# Neural-network predictions for materials that may not exist (not simulated directly)

ML-HSE06 + spin-orbit coupling run on interface of Hg0.375Zn0.625S0.125Te0.875 with Hg0.375Zn0.0625Mg0.5625Se, coherently strained to (001)-oriented Zn0.125Cd0.875Se (remark: this method failed a lab check) finished: VBO (Hg0.375Zn0.625S0.125Te0.875 − Hg0.375Zn0.0625Mg0.5625Se) = 1.09 eV
ML-HSE06 + spin-orbit coupling run on interface of InxGa1−xAs (x = 0.3125) with Al0.375Ga0.625As0.625P0.375, coherently strained to (001)-oriented InP (remark: this method failed a lab check) finished: VBO (In0.3125Ga0.6875As − Al0.375Ga0.625As0.625P0.375) = 0.17 eV
ML-HSE06 + spin-orbit coupling run on interface of In0.5Al0.3125Ga0.1875As with Al0.375Ga0.625As0.25Sb0.75, coherently strained to (001)-oriented InP (remark: this method failed a lab check) finished: VBO (In0.5Al0.3125Ga0.1875As − Al0.375Ga0.625As0.25Sb0.75) = -0.67 eV
ML-HSE06 + spin-orbit coupling run on interface of AlSb with InxAl1−xSb (x = 0.0625), coherently strained to (001)-oriented InAs (remark: this method failed a lab check) finished: VBO (AlSb − In0.0625Al0.9375Sb) = -0.06 eV